Q: What does ML-r2SCAN give for the Pd_Rh–Rh_Pd double antisite in Ca<sub>8</sub>RhPd<sub>5</sub> (Pmmm, no. 47) (charge: 0)?
A: The energy cost of swapping two nearby atoms is -0.04 eV.